Estimates, from a fitted model

# ML-estimated elastic constant C11 [GPa]; ML-estimated thermal conductivity λ [W/(cm K)]; ML-estimated atomic volume [Å³]; ML-estimated formation enthalpy [eV/atom]; ML-estimated hardness [GPa]
AlSnCu2 = 130 0.77 15.74 -0.10 4.07
Rb4CaTa3F21 = 40.0 0.008 16.52 -3.47 1.53
Ca3Se2O7 = 93 0.021 14.81 -2.33 3.35
Tl₃Zn₂PSe₅ = 48.9 0.0048 26.3 -0.47 1.38
Fe₄Sn₂Al₆B = 229 0.031 14.23 -0.26 7.4
LiZr3 = 131 0.18 21.6 -0.02 1.94
TaTiV = 177 0.16 16.69 -0.03 3.94
Cu0.96Au0.04 (Fm-3m) = 173 2.9 11.98 -0.01 2.71
RbCl₀.₉₅Ba₀.₀₅ = 34.0 0.021 36.8 -2.23 0.146
Co₄LaSb₁₂ = 183 0.037 22.6 -0.28 5.6
Zn0.9Ti0.1 = 160 0.28 14.93 -0.15 4.34
CsPrLu₉Nb₃O₂₃ = 240 0.010 13.56 -3.54 9.6
KLiSeO₄ = 50 0.016 15.48 -1.65 1.69
V₀.₈₆Cr₀.₁₄ = 254 0.33 13.48 -0.02 2.76
MnCrCo = 225 0.15 12.09 -0.07 4.59
Sr3MnP2O9 = 151 0.018 13.22 -3.08 4.31